Estimated by a model fitted to DFT

{"formula": "LuNiSb(110)/LaCrO₃(001) junction", "xc": "ML-r²SCAN+rVV10", "work per unit area to separate the interface into two free surfaces [J m⁻²]": 1.79}
{"formula": "Pa(101)/Cu₂MgSiS₄(010) junction", "xc": "ML-r²SCAN+rVV10", "remark": "this method failed a lab check: work of separation", "work per unit area to separate the interface into two free surfaces [J m⁻²]": 1.96}
{"formula": "MgGeAs₂(001)/ZnIn₂Te₄(100) junction", "xc": "ML-r²SCAN+rVV10", "work per unit area to separate the interface into two free surfaces [J m⁻²]": 1.23}
{"formula": "Fd-3m NdPt2(110) on Fm-3m Rh(100)", "xc": "ML-r²SCAN+rVV10", "work per unit area to separate the interface into two free surfaces [J m⁻²]": 4}
{"formula": "RuAl(110) on an orthorhombic perovskite-structured YAlO₃(010) substrate", "xc": "ML-r²SCAN+rVV10", "remark": "this method failed a lab check: a work of adhesion's change between two substrates", "reversible work per unit area to separate the interface into two free surfaces [J m⁻²]": 2.36}
{"formula": "ZrS₂(0001)/SnO₂(101) junction", "xc": "ML-r²SCAN+rVV10", "work per unit area to separate the interface into two free surfaces [J m⁻²]": 0.29}
{"formula": "HfRu(110)/HgCdTe₂(001) [zincblende (100)] junction", "xc": "ML-r²SCAN+rVV10", "remark": "this method failed a lab check: work of separation", "work per unit area to separate the interface into two free surfaces [J m⁻²]": 1.76}
{"formula": "Ac(111)/ScPt₃(110) junction", "xc": "ML-r²SCAN+rVV10", "work per unit area to separate the interface into two free surfaces [J m⁻²]": 4.25}
{"formula": "La(001) on a tugarinovite-structured MoO₂(100) substrate", "xc": "ML-r²SCAN+rVV10", "remark": "this method has passed no lab check, and failed one on pairs that react", "reversible work per unit area to separate the interface into two free surfaces [J m⁻²]": 2.86}
{"formula": "CoGe(100)/NiGe(011) junction", "xc": "ML-r²SCAN+rVV10", "work per unit area to separate the interface into two free surfaces [J m⁻²]": 2.46}
{"formula": "Co₂B(110)/hexagonal YSi₂(101̄1) junction", "xc": "ML-r²SCAN+rVV10", "work per unit area to separate the interface into two free surfaces [J m⁻²]": 3.96}
{"formula": "Ir(111) on a wolframite-structured InTaO₄(010) substrate", "xc": "ML-r²SCAN+rVV10", "remark": "this method failed a lab check: a work of adhesion's change between two substrates", "reversible work per unit area to separate the interface into two free surfaces [J m⁻²]": 1.6}
{"formula": "Sc(0001) on GeO2(110) (rutile structure)", "xc": "ML-r²SCAN+rVV10", "remark": "this method failed a lab check: a work of adhesion's change between two substrates", "reversible work per unit area to separate the interface into two free surfaces [J m⁻²]": 3.59}
{"formula": "PrH₂(111)/KBr(100) junction", "xc": "ML-r²SCAN+rVV10", "remark": "this method failed a lab check: work of separation", "work per unit area to separate the interface into two free surfaces [J m⁻²]": 0.25}
{"formula": "ScAl₃(100)/Pt(110) junction", "xc": "ML-r²SCAN+rVV10", "work per unit area to separate the interface into two free surfaces [J m⁻²]": 5.23}
{"formula": "V₆C₅(0001)/Ta₃B₂(110) junction", "xc": "ML-r²SCAN+rVV10", "work per unit area to separate the interface into two free surfaces [J m⁻²]": 5.8}